compound	space group	theory	intraband plasma frequency [eV]
orthorhombic Ni12CuB5	Immm, #71	ML-r2SCAN meta-GGA	2.9
orthorhombic AgZn6Ga2	Immm, #71	ML-r2SCAN meta-GGA	6.9
tetragonal K12Sr5Ag18O40	P4/mmm, #123	ML-r2SCAN meta-GGA	2.1
La4Y2CrFeTe13	Cm	ML-r²SCAN+rVV10	2.2
orthorhombic ZrTi5Cr6	Pbam, #55	ML-r2SCAN meta-GGA	3.4
monoclinic Zr7TiMnAu4	Pc, #7	ML-r2SCAN meta-GGA	1.9
trigonal Ti3Mn9B16Mo4	P3m1, #156	ML-r2SCAN meta-GGA	2.1
hexagonal MgIrSc	P-62m, #189	ML-r2SCAN meta-GGA	3.2
hexagonal Ti4AlGeC2	P-6m2, #187	ML-r2SCAN meta-GGA	3.9
orthorhombic PdAlAu5	Cmmm, #65	ML-r2SCAN meta-GGA	6.2
monoclinic Na3Li3Np2Mn2Co2Se12	C2/m, #12	ML-r2SCAN meta-GGA	1.0
Mg12Sb4IrRh3	C2/m	ML-r2SCAN meta-GGA	2.8